Surrogate-model predictions

According to surrogate HSE06, O replacing a Ge atom paired with a H interstitial in zinc-blende SiGe (space group F-43m) (an ordered alloy) has a stabilization energy of the pair in O_Ge(0) + H_i(-1) → O_Ge–H_i(-1) of 1.49 eV. According to surrogate HSE06, Sc on Zn's site next to Zr on Zn's site in InGaZnO4 (space group P2/m) (an ordered alloy) has a binding energy for E_F pinned at the valence band's top of -0.45 eV. According to ML-HSE06, the Al_Hf-Sr_Hf pair in monoclinic HfO2 (space group P21/c) has a binding energy in the neutral charge state of 1.73 eV. According to estimated HSE06, the Sn_Y-Mn_i complex in cubic Y2O3 (space group Ia-3) has a binding energy of the +2 complex of 0.3 eV. At the ML-HSE06 level, substitutional I on the N sublattice beside an Ag_Ga substitution in wurtzite GaN (space group P63mc) shows a pair binding energy at total charge 0 of 2.53 eV. At the ML-predicted HSE06 level, substitutional Ge on the Zn site paired with the Cl_O substitutional defect at nearest-neighbour distance in zincite (ZnO) shows a binding energy with the Fermi level at the valence band's top of -1.36 eV. According to ML-estimated HSE06, the nearest-neighbour configuration of Cl at an interstitial site and O on the P sublattice in zinc-blende InP has a charge-conserving binding energy for O_P(+1) + Cl_i(-1) → O_P–Cl_i(0) of 1.5 eV. At the ML-HSE06 level, the P_Ge-Mn_i pair in germanium shows a fixed-charge binding energy for P_Ge(+1) + Mn_i(0) + e⁻ → P_Ge–Mn_i(0) of 0.3 eV.